Values estimated by a neural network for materials that may not exist:

| crystal | space group | method | work function [eV] |
|---|---|---|---|
| Ti3Fe3N(111) slab | Fd-3m, no. 227 | ML-GGA-PBEsol | 4.1 |